Within ML-r2SCAN meta-GGA, amorphous Zr0.53Y0.28Si0.19O1.86 (remark: a learned potential made the glass) is found to have a total dielectric constant (electronic + ionic) of 18.0.

Ba8Mn3Ta4O24 (space group P21) was studied in ML-r2SCAN+U, where its bulk modulus B0 equals 127 GPa.

Within ML-r2SCAN+rVV10, the Cd(0001)–Ta-terminated TaN(0001) (ε-TaN structure) interface (remark: this method failed a lab check) is found to have an interfacial cleavage energy of 3.26 J m-2.

the ML ZrS2/TiSe2 interface was studied in ML-r2SCAN+rVV10, where its unrelaxed work of adhesion equals 0.26 J m-2.

BiGa2Al(BS3)4 (space group P-3m1) was studied in ML-r2SCAN meta-GGA, where its effective mass of a hole (m*h) equals 1.65 mₑ.

Within ML-r2SCAN meta-GGA, La5In5Sn2Ge3Se5 (space group P-1) is found to have an unscreened plasma frequency of 2.49 eV.

Within ML-r2SCAN meta-GGA, MnSi2P4 (space group Cm) is found to have a bulk modulus B0 of 111 GPa.

Within ML-HSE06 + spin-orbit coupling, the junction between AlP0.1875As0.8125 and Si, coherently strained to (001)-oriented Si (remark: this method failed a lab check) is found to have a CBM of Si relative to AlAs0.8125P0.1875 of -0.09 eV.